Machine-learning estimates, not calculations

P-6m2 WC(10-11) on Pnnm FeSe2(001); ML-r2SCAN+rVV10 (remark: this method failed a lab check: work of separation); work of separation 2.87 J/m²
Hf2Si (101)/MoGe2 (001); ML-r2SCAN+rVV10; work of separation 3.6 J/m²
AgCuS (001)/ZnSe (111)B; ML-r2SCAN+rVV10; work of separation 1.45 J/m²
TaSi2 (0001)/AgLaOS (102); ML-r2SCAN+rVV10 (remark: this method failed a lab check: work of separation); work of separation 1.63 J/m²
Pm-3m ThRh3(111) on Fm-3m Co(111); ML-r2SCAN+rVV10; work of separation 3.75 J/m²
TiIr3 (100)/Ti3SiC2 (0001); ML-r2SCAN+rVV10; work of separation 6.47 J/m²
Rh(111) on B-ended MgB2(10−14) (aluminium diboride structure); ML-r2SCAN+rVV10 (remark: this method has passed no lab check, and failed one on pairs that react); work of separation 3.96 J/m²
Lu (10-10)/cubic C (111); ML-r2SCAN+rVV10 (remark: this method failed a lab check: work of separation); work of separation 5.49 J/m²